Estimated by a model fitted to DFT

Formula; Method; Remark; W_sep [J/m2]
P6/mmm HfB2(10-11) on P-4m2 HgCdTe2(100) [zincblende (110)]; estimated r2SCAN+rVV10; this method failed a lab check: work of separation; 1.53
I4/mmm WSi2(101) on Pm-3m NdCd(111); estimated r2SCAN+rVV10; -; 2.7
Nb3Sn(100) on a Ta(100) substrate; estimated r2SCAN+rVV10; -; 4.36
ZrMo2(100) on a Zr5Si3(10-10) substrate; estimated r2SCAN+rVV10; -; 4.07
Al(111) on an YbPd(111) substrate; estimated r2SCAN+rVV10; -; 3.06
YB6(110) on a NbO(100) substrate; estimated r2SCAN+rVV10; -; 3.58
Pm-3m LaCd(110) on P213 ZrOS(110); estimated r2SCAN+rVV10; this method failed a lab check: work of separation; 1.89
Li(111) on a ScCl3(0001) substrate; estimated r2SCAN+rVV10; this method failed a lab check: work of separation; 0.49
CuAlSe2(110) on a CrSi2(10-10) substrate; estimated r2SCAN+rVV10; -; 1.46
TmIn3(100) on a V3S(100) substrate; estimated r2SCAN+rVV10; -; 2.87
HfIr3(110) on a Sb2Se3(101) substrate; estimated r2SCAN+rVV10; this method failed a lab check: work of separation; 2.79
Ti2O(0001) on a CaPtO3(110) substrate; estimated r2SCAN+rVV10; this method failed a lab check: work of separation; 7.74